Rough figures, taken from calculations and perturbed at random.

Result for a zinc–tin defect pair (ZnGa–SnGa) in InGaZnO$_{4}$ (P2/m, #10, ordered mixed crystal), approximate hybrid DFT (HSE06) level, association energy (neutral pair from neutral constituents, energy released on pairing): 2.91 eV.
At the approximate r²SCAN+rVV10 with HSE06 band edges level, the valence band offset of the bottom layer with respect to the top layer for ZrNI on MgAl2Se4 (remark: this method failed a lab check: barrier for holes) is 0.01 eV.
The approximate hybrid DFT (HSE06) value of the association energy (F$_{O}^{•}$ + F$_{O}^{•}$ ⇌ (F$_{O}$-F$_{O}$)$^{••}$, energy released on pairing) for a fluorine–fluorine defect pair (FO–FO) in InGaZnO$_{4}$ (P2/m, #10, ordered mixed crystal) is about -0.30 eV.
The (+/0) CTL below the CBM obtained with approximate hybrid DFT (HSE06) for N on O's site next to P on Si's site in HfSiO4 (I41/amd) is about 5.60 eV.
Approximate hybrid DFT (HSE06) metastable (8+/7+) CTL above the VBM for a tungsten–sulfur defect pair (WHf–SO) in monoclinic HfO$_{2}$ (remark: S_O–W_Hf(+8) may not be converged; the host may rearrange around S_O–W_Hf(+8); a level of S_O–W_Hf may be missing): about 1.60 eV.
Question: For the β-(In$_{x}$Ga$_{1-x}$)$_{2}$O$_{3}$ (x = 0.125)/β-Al$_{0.5}$In$_{0.25}$Ga$_{1.25}$O$_{3}$ heterojunction, strained to β-Ga$_{2}$O$_{3}$ (001) (remark: this method failed a lab check: barrier for holes), what is the valence band offset of the first layer with respect to the second layer in approximate dielectric-dependent hybrid + SOC? Answer: 0.1 eV.
